P63/mmc Ti(0001) on R-3m B6P(10-11) by ML-r²SCAN+rVV10 (remark: this method failed a lab check) → work of separation 5.17 J/m²
Pnnm RuSb2(110) on R-3m Ti8C5(0001) by ML-r²SCAN+rVV10 (remark: this method failed a lab check) → work of separation 3.21 J/m²
AlB2-type ThNi$_2$ (10-11) on post-perovskite CaPtO$_3$ (010), coincidence cell 2 by ML-r²SCAN+rVV10 (remark: this method failed a lab check) → work of separation 5.51 J/m²
tetragonal WO$_3$ (001) on C15 MgCu$_2$ (100) by ML-r²SCAN+rVV10 (remark: this method failed a lab check) → work of separation 2.11 J/m²
Fm-3m LiF(100) on P-4m2 InGaAs2(001) [zincblende (100)] by ML-r²SCAN+rVV10 (remark: this method failed a lab check) → work of separation 0.30 J/m²
P-4m2 InGaSb2(100) [zincblende (110)] on R-3m Bi2Te3(0001) by ML-r²SCAN+rVV10 (remark: this method failed a lab check) → work of separation 0.26 J/m²
Fm-3m NiSi2(111) on Fm-3m LaTe(100) by ML-r²SCAN+rVV10 (remark: this method failed a lab check) → work of separation 1.51 J/m²
monoclinic Pt$_5$Se$_4$ (001) on TiO$_2$ (101) [I4$_1$/amd] by ML-r²SCAN+rVV10 (remark: this method failed a lab check) → work of separation 0.46 J/m²